Values estimated by a neural network for known or invented materials (not simulated directly)

| compound | space group | functional | conduction-band effective mass [m0] |
|---|---|---|---|
| TlSc(AsO4)2 | P2_1 | ML-r2SCAN+rVV10 | 0.50 |
| K2NaUSe4 | P2/m | ML-r2SCAN+rVV10 | 6.6 |
| SrCrCo2P4O14 | P-3 | ML-r2SCAN+U | 26.0 |
| BeRh2O4 | Fd-3m | ML-HSE06 with spin-orbit coupling where it matters, over all directions | 0.68 |